Machine-learning estimates, not calculations

Task: estimate the ML-r2SCAN+rVV10 result for Fm-3m Cu(110) on Pm-3n V3Si(100).
Answer: W_sep 3.8 J/m²